Values estimated by a neural network for possibly hypothetical materials (not first-principles results):

niobium thallium vanadium oxide NbTlV$_{9}$O$_{13}$ (space group P4/mmm) | ML-r²SCAN+U | m$_{e}$* 4 m_e
cobalt telluride CoTe (space group Pnma), neutral tellurium vacancy defect, Te-rich | ML-DFT-r2SCAN | formation energy E$_{f}$ 2.3 eV
cadmium zinc sulfide CdZn$_{2}$S$_{3}$ (space group Cc), interstitial hydrogen atom, under the most favorable growth conditions for the defect | ML-r²SCAN with HSE06 band edges (remark: further charges may be stable) | energy of defect formation with the Fermi level at the gap centre 1.7 eV
rhombohedral Al$_{2}$O$_{3}$(0001) covered by trigonal Ta$_{2}$C(0001) | ML-r²SCAN+rVV10 with HSE06 band edges (remark: this method failed a lab check) | electron barrier height 4.0 eV